| Crystal | Space group | Functional | Wavelength at the reflectance minimum [nm] |
|---|---|---|---|
| Eu2MoO4 | Pbca | ML-r2SCAN+U | 570 |
| CaZrB4 | P6/mmm, #191 | ML-r²SCAN | 569 |
| Cr2RhO | I4/mmm, #139 | ML-r²SCAN | 451 |
| La2Ag6Ir3 | R-3c | ML-r²SCAN | 466 |
| Ti2AgSb | P4/mmm, #123 | ML-r2SCAN+rVV10 | 480 |
| Mg2Rh3Ga | Cmmm, #65 | ML-r²SCAN | 599 |
| SrRu2Ge2B | P4/mmm, #123 | ML-r²SCAN | 507 |
| Ca5Ag3 | I4/mcm | ML-r²SCAN | 579 |
| Ba2ThIrRu5 | I4/mmm, #139 | ML-r²SCAN | 493 |
| SrAlFe | P-6m2, #187 | ML-r²SCAN | 540 |
| CoRuRhAl | P-1, #2 | ML-r²SCAN | 547 |
| TiRu3B2 | P6/mmm | ML-r²SCAN | 568 |
| BaMg5Zr2Zn3Ga44 | P4/mmm, #123 | ML-r²SCAN | 562 |
| PtInS4 | P3 | ML-r2SCAN+rVV10 | 609 |
| Mg2Cu2In | R-3m | ML-r²SCAN | 655 |
| BaIr4Be4 | P42/n | ML-r²SCAN | 531 |